Task: estimate the ML-r2SCAN meta-GGA result for amorphous Al60Mg23Pt12Sr5 oxide (remark: a learned potential made the glass).
Answer: E_form -2.91 eV/atom

Q: What does ML-r2SCAN+rVV10 with HSE06 band edges give for the cubic Cr(100)/cubic PbPo(100) contact (remark: this method failed a lab check)?
A: The electron barrier height is -0.35 eV.

Q: What does ML-r2SCAN+rVV10 give for the Sn(100)/SnO2-ended cubic perovskite-structured BaSnO3(001) interface (remark: this method failed a lab check)?
A: The ideal work of separation is 1.05 J/m^2.

Task: estimate the ML-r2SCAN meta-GGA result for the ytterbium tungsten silicide YbWSi [Pnma, No. 62].
Answer: bulk elastic modulus 124 GPa

Task: estimate the ML-r2SCAN+rVV10 result for K2SrP2O7 [P21/c, No. 14].
Answer: bulk elastic modulus 48.9 GPa

Q: What does ML-r2SCAN with hybrid band edges give for a-Y0.6Yb0.4O1.5/4H-SiC (remark: a learned potential made the glass; this method failed a lab check)?
A: The electron tunneling barrier is 0.09 eV.

Task: estimate the ML-r2SCAN with HSE06 band edges result for a substitutional Ga impurity at the Pb site (GaPb) in lead iron oxide PbFe2O4 [Pnma, No. 62] (growth conditions giving the lowest defect formation energy) (remark: further charges may be stable).
Answer: ΔHf (EF = E_VBM + Eg/2) 1.54 eV

Q: What does ML-r2SCAN with HSE06's shift give for Zr0.57Al0.31Ta0.12O1.905 glass (remark: a learned potential made the glass; this method failed a lab check)?
A: The estimated Tauc bandgap Eg is 5.07 eV.